At the ML-HSE06 hybrid DFT level, the (001) surface of FrCuBr3 (C2221) (from the bulk band edges) shows an IP of 6.95 eV. According to ML-HSE06 hybrid DFT, V$_{12}$WO$_{33}$(001) (C2) (from the bulk band edges) has an IP of 9.23 eV. According to ML-HSE06 hybrid DFT, the (110) surface of Y2ZnSe4 (Pnma) (from the bulk band edges) has an IP of 6.71 eV. At the ML-r2SCAN meta-GGA level, SbTaO$_{4}$(001) (P$\bar{1}$) (from the bulk band edges) shows an IP of 6.03 eV. According to ML-HSE06 hybrid DFT, SrCuSbOSe$_{2}$(001) (P2$_{1}$/m) (from the bulk band edges) has an IP of 5.51 eV. At the ML-r2SCAN meta-GGA level, the (10-3) surface of RhNbF8 (P-1) (from the bulk band edges) shows an IP of 8.31 eV. According to ML-HSE06 hybrid DFT, the (0001) surface of Ba3Ni2O6 (R-3c) (from the bulk band edges) has an IP of 4.38 eV. According to ML-HSE06 hybrid DFT, the (010) surface of BaMnIrF7 (P21/c) (from the bulk band edges) has an IP of 6.87 eV.